Estimates, from a fitted model

Columns: ML-estimated highest Raman-active frequency [cm-1]; ML-estimated formation enthalpy [eV/atom]
Dy2MnNiO6 = 650, -2.85
Ni0.06Zn0.94O = 580, -1.77
HfN1.152P0.048 = 660, -1.86
KBeGeH2N3 = 2000, -0.54
K6Mg3V2Te6F15 = 590, -2.54
Rb2PdC2Cl12 = 980, -0.94
Ti3PbSnO9 (P-6c2) = 830, -2.68
AsEuNa = 180, -1.07
NaNiPO4 = 1100, -2.23
Rb9Se2 = 120, -0.62
Ba2PdC2 = 1500, -0.31
K2B29 = 1200, -0.12
CaZnB2O5 = 1400, -2.72
RbSeCO (Pnma, orthorhombic) = 1800, -1.05
Mn2PBr2 = 410, -0.83
ZnSiF6 = 750, -3.20
Tl2Zn2S3 = 350, -0.67
MgS0.85Mo0.15O4 = 1300, -2.20
Tl3VP2O9 = 1200, -2.06
In0.78Ga0.22As = 240, -0.31
MnNb0.01V3.99S8 = 420, -1.08
SmF2 = 330, -3.92
Mo1.68W0.32Se4 = 360, -0.76
As2S2O11 = 1200, -1.39